| Crystal | Symmetry | Method | Remark | Result |
|---|---|---|---|---|
| Au16Hf15Sr | Cm | ML-r²SCAN | - | G-modulus 42.7 GPa |
| K2O6RhV | Pnn2 | ML-r²SCAN | - | effective mass (holes) 11.0 m_e |
| junction between Al0.0625Ga0.9375As0.1875Sb0.8125 and Al0.8125In0.1875As, pseudomorphic on GaAs(001) | - | ML-HSE06 with spin–orbit coupling | this method failed a lab check | conduction band lineup (In0.1875Al0.8125As measured from Al0.0625Ga0.9375As0.1875Sb0.8125) -0.05 eV |
| Pd3P4S2 | R-3 | ML-r2SCAN and r2SCAN+rVV10 | - | electronic part of the relative permittivity (εel) 15.7 |